Within ML-HSE06, K<sub>2</sub>NaSb<sub>3</sub>O<sub>9</sub> (Pn-3) is found to have a predicted band gap of 3.51 eV. Within ML-r2SCAN+rVV10 with HSE06 band edges, tetragonal Nd<sub>2</sub>O<sub>2</sub>Te(102) on a hexagonal WSe<sub>2</sub>(0001) substrate (remark: 4f levels left out) is found to have a valence offset (film less substrate) of 0.92 eV. Within ML-r²SCAN, MgTa<sub>2</sub>C<sub>3</sub>(10-1) (C2/m) is found to have a surface energy of 1.49 J/m2. Li<sub>Zn</sub> in ZnSiO<sub>3</sub> (C2/c) (growth conditions most conducive to defect formation) was studied in ML-r2SCAN with HSE06 band edges (remark: further charges may be stable), where its formation energy with Fermi level in mid gap equals 0.27 eV. Within ML-r2SCAN+rVV10, ZnAlAsSe (P-1) is found to have a mean lattice thermal conductivity with one isotope of each element at 300 K by the Boltzmann equation in r2SCAN of 11.2 W/(m K). amorphous Sb51Se30Cu19 was studied in ML-r2SCAN+D3 (remark: a learned potential made the glass), where its formation energy equals -0.19 eV/atom. NaGaH<sub>4</sub>(001) (P4<sub>2</sub>/n) was studied in ML-r²SCAN, where its ionization energy equals 6.93 eV. Cs<sub>2</sub>KRh<sub>3</sub>F<sub>12</sub> (R-3m) was studied in ML-r²SCAN, where its mean electron effective mass equals 5.4 m_e. Within ML-r2SCAN with HSE06 band edges, H<sub>i</sub> in Ga<sub>8</sub>SbAs<sub>7</sub> (F-43m) (growth conditions most conducive to defect formation) (remark: further charges may be stable) is found to have a formation energy with Fermi level in mid gap of 2.03 eV. Al in dilute solid solution in omega-Hf was studied in ML-r²SCAN, where its heat of solution from its element equals -0.53 eV. the Rh(100)/1L-BiOI contact was studied in ML-r2SCAN+rVV10 with HSE06 band edges (remark: this method failed a lab check), where its electron barrier equals -0.39 eV. Within ML-r2SCAN+rVV10, NiInAlTe2S2 (P1) is found to have a bulk modulus of 36.7 GPa. Zr4Nb4Zn2Si2Ir3 (P63/mmc) was studied in ML-r²SCAN, where its phonon-limited resistivity at 300 K equals 119 μΩ cm. Within ML-r²SCAN, Lu3Nb2AlO10 (Pccn) is found to have a formation energy of -3.36 eV/atom. Cs<sub>2</sub>TeCl<sub>6</sub> (Fm-3m) was studied in ML-r2SCAN and r2SCAN+rVV10, where its static dielectric constant equals 6.30. Within ML-r²SCAN, melt-quenched amorphous strontium niobium oxide (Sr<sub>0.61</sub>Nb<sub>0.39</sub>O<sub>1.585</sub>) (remark: a learned potential made the glass) is found to have a static dielectric constant of 14.5. IO<sub>2</sub> (I4<sub>1</sub>/a) was studied in ML-r²SCAN, where its mean lattice thermal conductivity with one isotope of each element at 300 K by the Boltzmann equation in r2SCAN equals 1.97 W/(m K). Within ML-r²SCAN, the (111) surface of Ti2TcOs (Fm-3m) is found to have a work function of 3.87 eV. CsTaW<sub>3</sub>Se<sub>2</sub>S<sub>6</sub> (C2/m) (temperature: 300) was studied in ML-r2SCAN+rVV10, where its mean lattice thermal conductivity with one isotope of each element at 300 K by the Boltzmann equation in r2SCAN equals 7.5 W/(m K). ZnInLaO<sub>4</sub> (R3m) was studied in ML-r²SCAN, where its hole mass equals 2.56 m_e. Y<sub>7</sub>Au<sub>2</sub>S<sub>2</sub> (Imm2) was studied in ML-r²SCAN, where its plasma frequency equals 2.10 eV. Within ML-r2SCAN+rVV10, Rb<sub>3</sub>NpPu<sub>3</sub>S<sub>8</sub> (R-3m) is found to have a shear modulus of 22.7 GPa. Sc9Sn3C2 (P-3m1) was studied in ML-r²SCAN, where its bulk modulus equals 86 GPa. Within an ML model of a learned potential, melt-quenched amorphous Te<sub>36.2</sub>O<sub>46.6</sub>N<sub>17.2</sub> is found to have a density of 4.73 g/cm³. Within ML-r²SCAN, YBi<sub>3</sub>(TaO<sub>4</sub>)<sub>4</sub> (P-4) is found to have an electronic permittivity by r2SCAN of 5.32. Within ML-r²SCAN, ScLiGa (P-62m) is found to have a predicted band gap of 0.00 eV. Within ML-r2SCAN+U, CaMnGe<sub>2</sub>O<sub>6</sub> (Pnc2) is found to have a formation energy of -2.30 eV/atom. The (011) surface of Y3TaO7 (C2221) was studied in ML-r²SCAN, where its ionization energy equals 6.36 eV. Within ML-r2SCAN+rVV10, SnTaSe<sub>4</sub> (C2/m) is found to have a plasma frequency of 3.13 eV. Within ML-HSE06, SrZrF6 (Cmme) is found to have an electronic permittivity of 2.33. Within ML-r²SCAN, melt-quenched amorphous Hf<sub>31.3</sub>Al<sub>6.4</sub>O<sub>42.3</sub>N<sub>19.9</sub> (remark: a learned potential made the glass) is found to have a static dielectric constant of 21.0. Sr<sub>4</sub>VO (C2/m) was studied in ML-r²SCAN, where its formation energy equals -0.80 eV/atom.